Machine-learning estimates, not calculations

Calculations on a C atom occupying an O lattice site paired with an I atom occupying an O lattice site (CO–IO) in α-quartz silicon dioxide with estimated HSE06 yield an association energy (positive if bound) for p-type limit, E$_{F}$ = E$_{v}$ of -0.46 eV.
Calculations on a Ge atom occupying a Ga lattice site paired with a Cl interstitial (Ge$_\text{Ga}$–Cl$_\text{i}$) in wurtzite gallium(III) nitride with surrogate HSE06 yield an association energy (positive if bound) for Ge$_\text{Ga}^{+}$ + Cl$_\text{i}^{-}$ → (Ge$_\text{Ga}$–Cl$_\text{i}$)$^{0}$ of 0.59 eV.
With estimated HSE06, we obtain for a Hf-on-O antisite paired with an In atom occupying a Hf lattice site (HfO–InHf) in baddeleyite-type hafnium dioxide an association energy (positive if bound) for Hf$_\text{O}^{2+}$ + In$_\text{Hf}^{-}$ → (Hf$_\text{O}$–In$_\text{Hf}$)$^{+}$ of 1.57 eV.
Calculations on an Ag atom occupying an Al lattice site paired with an O self-interstitial (Ag$_\text{Al}$–O$_\text{i}$) in α-aluminium oxide [R$\bar{3}$c] with ML-HSE06 yield an association energy (positive if bound) for neutral defects of 1.36 eV.
With surrogate HSE06, we obtain for Au on Si's site next to interstitial N in 4H-SiC [P63mc] an association energy (positive if bound) for Au$_\text{Si}^{2-}$ + N$_\text{i}^{-}$ → (Au$_\text{Si}$–N$_\text{i}$)$^{3-}$ of 0.25 eV.
With estimated HSE06, we obtain for a Hf atom occupying a W lattice site paired with a Ta atom occupying a W lattice site (HfW–TaW) in 2H-tungsten(IV) selenide an association energy (positive if bound) for E$_{F}$ = E$_{v}$ + E$_{g}$/2 of -0.63 eV.
Calculations on Sr on Zr's site next to interstitial Cl in monoclinic ZrO2 [P21/c] with ML-estimated HSE06 yield an association energy (positive if bound) for neutral defects of 2.05 eV.
Calculations on a Mo atom occupying a W lattice site paired with a Cu interstitial (Mo$_\text{W}$–Cu$_\text{i}$) in 2H-tungsten disulphide with estimated HSE06 yield an association energy (positive if bound) for p-type limit, E$_{F}$ = E$_{v}$ of -0.01 eV.
Calculations on interstitial Cr next to interstitial F in diamond cubic Si [Fd-3m] with surrogate HSE06 yield an association energy (positive if bound) for neutral defects of 1.73 eV.
With ML-HSE06, we obtain for a Be atom occupying a Zr lattice site paired with a N atom occupying an O lattice site (BeZr–NO) in ordered Hf$_{0.5}$Zr$_{0.5}$O$_{2}$ [Pc] (modeled as an ordered alloy) an association energy (positive if bound) for Be$_\text{Zr}^{-}$ + N$_\text{O}^{3+}$ → (Be$_\text{Zr}$–N$_\text{O}$)$^{2+}$ of 3.83 eV.
Calculations on substitutional Ga paired with a Mn interstitial (Ga$_\text{Ge}$–Mn$_\text{i}$) in alpha-germanium with ML-predicted HSE06 yield an association energy (positive if bound) for Ga$_\text{Ge}^{-}$ + Mn$_\text{i}^{+}$ → (Ga$_\text{Ge}$–Mn$_\text{i}$)$^{0}$ of 0.54 eV.
With estimated HSE06, we obtain for an In atom occupying a Si lattice site paired with a Sc atom occupying a Hf lattice site (InSi–ScHf) in hafnon (hafnium orthosilicate) an association energy (positive if bound) for neutral defects of 0.63 eV.
Calculations on a Cu interstitial paired with a Li interstitial (Cu$_\text{i}$–Li$_\text{i}$) in C (carbon) [Fd$\bar{3}$m] with ML-predicted HSE06 yield an association energy (positive if bound) for neutral defects of 3.08 eV.
With surrogate HSE06, we obtain for O on N's site next to S on N's site in Si2N2O [Cmc21] an association energy (positive if bound) for neutral defects of 2.38 eV.
With surrogate HSE06, we obtain for an Y atom occupying a Ga lattice site paired with a C interstitial (Y$_\text{Ga}$–C$_\text{i}$) in β-gallia [C2/m] an association energy (positive if bound) for neutral defects of 0.29 eV.
Calculations on a C atom occupying an O lattice site paired with a Ta atom occupying a La lattice site (CO–TaLa) in rhombohedral lanthanum aluminum oxide [R$\bar{3}$c] with ML-HSE06 yield an association energy (positive if bound) for C$_\text{O}^{6+}$ + Ta$_\text{La}^{2+}$ → (C$_\text{O}$–Ta$_\text{La}$)$^{8+}$ of -0.8 eV.
With ML-estimated HSE06, we obtain for an As monovacancy paired with a vanadium interstitial in zinc-blende gallium(III) arsenide an association energy (positive if bound) for p-type limit, E$_{F}$ = E$_{v}$ of 0.41 eV.
Calculations on a Ba atom occupying a La lattice site paired with a Mn atom occupying a La lattice site (BaLa–MnLa) in A-lanthanum(III) oxide with surrogate HSE06 yield an association energy (positive if bound) for Ba$_\text{La}^{-}$ + Mn$_\text{La}^{-}$ → (Ba$_\text{La}$–Mn$_\text{La}$)$^{2-}$ of 0.1 eV.
With estimated HSE06, we obtain for Mg on Ga's site next to interstitial Na in zinc-blende GaP [F-43m] an association energy (positive if bound) for p-type limit, E$_{F}$ = E$_{v}$ of 0.48 eV.
Calculations on Al on Si's site next to Fe on Zr's site in ZrSiO4 [I41/amd] with ML-predicted HSE06 yield an association energy (positive if bound) for neutral defects of 0.83 eV.
Calculations on a La atom occupying a Ti lattice site paired with a N atom occupying an O lattice site (LaTi–NO) in anatase titania [I4$_{1}$/amd] with ML-predicted HSE06 yield an association energy (positive if bound) for La$_\text{Ti}^{-}$ + N$_\text{O}^{5+}$ → (La$_\text{Ti}$–N$_\text{O}$)$^{4+}$ of 0.59 eV.
Calculations on a P atom occupying a N lattice site paired with a Na interstitial (P$_\text{N}$–Na$_\text{i}$) in 2H-aluminium nitride with surrogate HSE06 yield an association energy (positive if bound) for P$_\text{N}^{+}$ + Na$_\text{i}^{+}$ → (P$_\text{N}$–Na$_\text{i}$)$^{2+}$ of -0.23 eV.
With surrogate HSE06, we obtain for a Zr atom occupying a Mg lattice site paired with a H interstitial (Zr$_\text{Mg}$–H$_\text{i}$) in B1 magnesia an association energy (positive if bound) for Zr$_\text{Mg}^{2+}$ + H$_\text{i}^{-}$ → (Zr$_\text{Mg}$–H$_\text{i}$)$^{+}$ of 2.17 eV.
Calculations on a Be atom occupying an Al lattice site paired with a Re atom occupying an Al lattice site (BeAl–ReAl) in cubic aluminium arsenide with estimated HSE06 yield an association energy (positive if bound) for E$_{F}$ = E$_{v}$ + E$_{g}$/2 of 0.37 eV.